Machine-learning estimates, not calculations

ML-predicted HSE06 gives La on Ga's site next to Mn on Ga's site in alpha-GaN (remark: shallow levels aren't counted) an energy of the 0/-1 transition above the valence band top of 1.84 eV.
ML-predicted HSE06 gives La on the Hf site paired with S at an O site in polar orthorhombic HfO2 a binding energy of the pair in charge state +5 of 1.6 eV.
surrogate HSE06 predicts that the nearest-neighbour pair of the Fe interstitial and an extra Cr atom between lattice sites in diamond cubic Si has a binding energy, neutral complex from neutral partners of 0.56 eV.